Estimates from a network trained on simulations for possibly hypothetical materials:

ML-r2SCAN run on Ce2(CN2)N2 (No. 164), at 300 K finished: isotopically pure lattice thermal conductivity = 8.1 W/(m K)
ML-r2SCAN run on Sr3La3AgHg2Te9 (No. 8) finished: electronic permittivity by r2SCAN = 8.4
ML-r2SCAN with HSE06 band edges run on olivine-type Mg2GeSe4, point defect Lu_Mg, in the growth that favours it most (remark: further charges may be stable) finished: formation energy with Fermi level in mid gap = 0.35 eV
ML-r2SCAN run on Rb2Pd(IO3)6 (No. 148) (remark: without LO-TO splitting) finished: highest zone-center phonon = 817 cm⁻¹
ML-r2SCAN+U run on nickel chromium iridium oxide Ni2CrIrO6 (No. 148) finished: formation energy = -1.36 eV per atom
ML-r2SCAN run on (10-1)-oriented intermetallic Co6NiPd surface (No. 12) finished: work function = 4.51 eV
ML-r2SCAN+rVV10 with HSE06 band edges run on TiAl (101)/corundum-structured In2O3 (11−20) finished: electron barrier = -0.74 eV
ML-r2SCAN run on HfGa2/InAlAs2 (110) stack finished: interface energy = 0.89 J/m²